Surrogate-model predictions

With estimated HSE06, we obtain for a native As interstitial complexed with a Zr dopant on a Ga site (As$_{\mathrm{i}}$–Zr$_{\mathrm{Ga}}$) in zinc blende gallium arsenide an E$_{bind}$ (energy cost of separating the pair) for Fermi energy at mid-gap of 0.58 eV. Calculations on a Li dopant on a B site complexed with a Hf dopant on a B site (Li$_{\mathrm{B}}$–Hf$_{\mathrm{B}}$) in cubic boron arsenide (No. 216) with ML-HSE06 yield an E$_{bind}$ (energy cost of separating the pair) for neutral pair from neutral constituents of 2.17 eV.